Surrogate-model predictions

zinc-blende GaAs, complex of a Cl atom occupying an As site and a F atom at an interstitial site | ML-predicted HSE06 | binding energy associated with Cl_As(+2) + F_i(-1) → Cl_As–F_i(+1): 1.15 eV
α-quartz SiO2, interstitial Cu next to interstitial K | ML-HSE06 | binding energy (positive if they attract) (Fermi level at the conduction band's bottom): 0.01 eV
α-Al2O3 (R-3c), S_O-Sr_Al pair | ML-estimated HSE06 | binding energy for S_O(+2) + Sr_Al(+1) → S_O–Sr_Al(+3): 3.33 eV
rhombohedral LaAlO3, Na-on-Al substitution and Fe on the Al sublattice on neighbouring sites | ML-HSE06 | complex binding energy, Fe_Al(0) + Na_Al(-1) → Fe_Al–Na_Al(-1): 0.48 eV
MgO (Fm-3m), complex of substitutional Li on the Mg sublattice and N on the O site | estimated HSE06 | association energy for Li_Mg(0) + N_O(+3) → Li_Mg–N_O(+3): 2.63 eV
monoclinic ZrO2, nearest-neighbor pair of W in place of one Zr atom and Re on the Zr site | ML-HSE06 | binding energy of the complex formed via Re_Zr(+1) + W_Zr(+1) → Re_Zr–W_Zr(+2): 0.04 eV
wurtzite GaN, Ag_Ga-Be_Ga complex | ML-predicted HSE06 | binding energy (positive if they attract) (Ag_Ga(0) + Be_Ga(-1) → Ag_Ga–Be_Ga(-1)): 0.38 eV
diamond (C), empty C lattice site immediately neighbouring a single Pd atom replacing C | ML-predicted HSE06 | complex binding energy, Pd_C(+1) + v_C(0) → Pd_C–v_C(+1): 8.77 eV
bulk hexagonal BN, N_B substitutional defect and substitutional P on the B site side by side | ML-HSE06 | binding energy (positive if they attract) (N_B(0) + P_B(+2) → N_B–P_B(+2)): 0.64 eV
wurtzite AlN, La_Al substitution next to titanium at an aluminum site | estimated HSE06 | association energy for La_Al(0) + Ti_Al(-1) → La_Al–Ti_Al(-1): 0.28 eV
4H-SiC, single C vacancy with an interstitial Li atom as its nearest neighbour | ML-HSE06 | defect-pair binding energy for v_C(+2) + Li_i(+1) → v_C–Li_i(+3): -0.09 eV
baddeleyite-type HfO2, Zr_Hf-Fe_i pair | ML-predicted HSE06 | reaction energy gain for Zr_Hf(0) + Fe_i(+4) → Zr_Hf–Fe_i(+4): 0.08 eV
zinc-blende InP, Ag at an In site paired with Mg in place of one In atom | estimated HSE06 | energy gain upon Ag_In(-1) + Mg_In(-1) → Ag_In–Mg_In(-2): -0.15 eV
hexagonal La2O3 (P-3m1), Ni on La's site next to Ti on La's site | ML-predicted HSE06 | energy lowering upon pairing, Ni_La(-1) + Ti_La(0) → Ni_La–Ti_La(-1): 0.29 eV
anatase TiO2 (I41/amd), substitutional C on the Ti sublattice next to Se in place of one O atom | surrogate HSE06 | association energy for C_Ti(0) + Se_O(+4) → C_Ti–Se_O(+4): 2.37 eV
HfZrO4 (Pc), complex of Si at a site normally held by Hf and substitutional Ge on the Zr site at nearest-neighbour separation, an ordered alloy | ML-HSE06 | charge-neutral pair binding energy: 0.55 eV
bixbyite In2O3, substitutional Si on the In site immediately neighbouring a single Ni interstitial | estimated HSE06 | neutral-state association energy: 0.65 eV
beta-Si3N4 (P63/m), one Mn atom in an interstitial position adjacent to As on the Si sublattice | estimated HSE06 | binding energy in the neutral charge state: 2.33 eV
diamond-cubic Ge, nearest-neighbour configuration of a single Cu interstitial and the K_i defect | ML-estimated HSE06 | binding energy for all-neutral constituents: 0.02 eV
diamond cubic Si, complex of C on the Si site and interstitial Co | surrogate HSE06 | binding energy when E_F lies at mid-gap: -0.11 eV
zinc-blende GaP (F-43m), Zn substituting for Ga paired with interstitial Mn | ML-predicted HSE06 | binding energy with the Fermi level at mid-gap: 0.7 eV
rutile SnO2, S_O-S_O complex | ML-HSE06 | binding energy associated with S_O(+2) + S_O(+4) → S_O–S_O(+6): 0.07 eV
cubic Y2O3, substitutional Ga on the O site next to substitutional As on the O site | surrogate HSE06 | binding energy (positive if they attract) (As_O(-1) + Ga_O(0) → As_O–Ga_O(-1)): 1.23 eV
molybdenite (MoS2) (P63/mmc), N interstitial and substitutional W on the Mo site side by side | surrogate HSE06 | binding energy (attraction positive) for W_Mo(0) + N_i(+1) → W_Mo–N_i(+1): 0.09 eV
beta-Ga2O3 (C2/m), Ni atom occupying a Ga site next to P in place of one Ga atom | ML-HSE06 | charge-neutral pair binding energy: 2.58 eV
2H-WSe2, first-neighbour pair formed by a single Al atom replacing W and the Sr_W substitutional defect | surrogate HSE06 | energy lowering upon pairing, Al_W(-1) + Sr_W(0) → Al_W–Sr_W(-1): 1.33 eV
zinc-blende AlAs (F-43m), substitutional N on the As site paired with S on the As sublattice at nearest-neighbour distance | estimated HSE06 | binding energy (Fermi level at the conduction band's bottom): 0.17 eV
InGaZnO4 (P2/m), Re on Ga's site next to a vacancy of O, an ordered alloy | surrogate HSE06 | binding energy (positive if they attract) (Re_Ga(+3) + v_O(+2) → Re_Ga–v_O(+5)): -1.5 eV